ML estimates (not calculations).

## NdInSb2 (I-42d)
ML-DFT (r2SCAN) results
elastic modulus: 63 GPa

## K7Sr7Ca2Te5Pb5F46 (P-1)
ML-r2SCAN+rVV10 results
elastic modulus: 48 GPa

## MgCo4In6 (I-42m)
ML-DFT (r2SCAN) results
elastic modulus: 101 GPa

## Ga3SrO (Pmn21)
ML-DFT (PBEsol) results
elastic modulus: 86 GPa

## Sr3Ta4IrO16 (R3)
ML-DFT (r2SCAN) results
elastic modulus: 138 GPa

## Hf7AlZn5Cu (R-3m)
ML-r2SCAN+rVV10 results
elastic modulus: 130 GPa

## FePd3Si (Cmcm)
ML-DFT (r2SCAN) results
elastic modulus: 130 GPa

## Y2AsTe2 (Pmn21)
ML-r2SCAN+rVV10 results
elastic modulus: 71 GPa